To the reader: each result here is what a machine-learned model estimates the named functional would give, not a calculation or measurement. Some random noise has been added.

For the segregation energy of Ta at an interstitial site placed at the amorphous Y0.9Hf0.1O1.55-on-SiGe3(001) interface (remark: an idealized interface; a learned potential made the glass), ML-DFT-r2SCAN yields -4.12 eV.
Here the work of separation after relaxation for the lithium(110)/TaN-terminated ditantalum nitride (-12-11) (ε-Fe2N type) interface with 1/3 ML of O (remark: not checked against measurements) is given by ML-DFT-r2SCAN as 2.11 J/m2.
ML-r²SCAN+rVV10 predicts the work of separation after relaxation for the gold(001)/molybdenum diboride (10-14) (rhombohedral molybdenum diboride type) stack with N at 2.9 atoms per nm² between the layers (remark: this method has passed no lab check, and failed one on pairs that react) to be 2.3 J/m2.
For cadmium(0001) on V-terminated vanadium diboride (0001) (aluminium diboride type) with C impurities at 3.7e14 cm⁻² between them (remark: this method has passed no lab check, and failed one on pairs that react), the relaxed work of adhesion expected from ML-r²SCAN+rVV10 is 2.0 J/m2.
The short answer is that the ML-DFT-r2SCAN segregation energy (final minus initial energy as the dopant leaves the semiconductor interior for the best interface site) for one Ta atom in an interstitial position at the buried interface of AuSn-covered silicon(100) (remark: an idealized interface) is -1.5 eV.
Property: binding energy (neutral defects, positive = bound); system: the In$_{Ge}$–Sr$_{Ge}$ complex in diamond-cubic Ge; ML-DFT-HSE06 value: about 0.39 eV.
The ML-DFT-r2SCAN impurity-modified work of separation for the lanthanum(111)-on-titanium nitride (001) (rock salt type) interface carrying Cr at a dose of 1.0e15 cm^-2 (remark: not checked against measurements) is 2.59 J/m2.
Q: What is the ML-DFT-HSE06 pair binding energy for neutral defects (positive means attraction) for the complex formed by substitutional Be on the Si site and substitutional Mn on the Ge site in zinc-blende Si₀.₅Ge₀.₅ (alloy with ordered site occupancy)? A: 0.7 eV.
Based on ML-r²SCAN+rVV10, the work of adhesion (energy per area to part the interface into relaxed surfaces, leaving the impurity where the energy is lower) for the titanium nitride (001)/La-terminated lanthanum oxyorthosilicate (010) (X1 oxyorthosilicate type) stack with 1/3 ML of C between the layers (remark: this method failed a lab check: a work of adhesion's change between two substrates) is estimated at 0.8 J/m2.
Checked the ML-DFT-r2SCAN relaxed work of separation (cost per unit area of detaching the film, with the impurity on the more favourable face) for the interface between iridium(111) and Al-terminated titanium aluminum carbide 312 (0001) (312 MAX type) containing an amount of S equivalent to 0.44 ML (remark: not checked against measurements) and got 0.6 J/m2.
